Estimates, from a fitted model

# ML-estimated thermal conductivity [W m⁻¹ K⁻¹]; ML-estimated mean atomic volume [Å³]; ML-estimated polycrystalline bulk modulus [gigapascals]; ML-estimated Debye θ [kelvin]
Cs9TlBi6F28 | 0.47 21 23.0 175
Nb0.85Ta0.15NdO4 | 2.3 13.3 148 410
LuTe2 | 19 28 61 197
Co0.01P0.99 | 16 20 25.4 326
CuFPbSbO3 | 1.0 15.0 48.5 250
Ba3Sb3In | 0.77 38 30.1 173
Mn3Sn2Te6 | 1.2 29 27.9 151
InTiFO3 | 2.9 12.0 145 454
orthorhombic Tm0.2La0.8Os2Sn9.74 (Cmcm) | 5.4 24 82 232
Zn0.98Be0.02Se | 9 23 65 278
K2Cu4W3Se12 | 1.3 26 20.5 165
Ca(EuO2)2 | 3.7 14.6 123 382
KBiSO | 1.1 23 36.8 200
Yb2Tm2MgSe7 | 1.2 25 62 219
Ba4CeO6 | 1.5 19.4 76 292
Cs2H6Hf | 2.0 18.1 18.7 196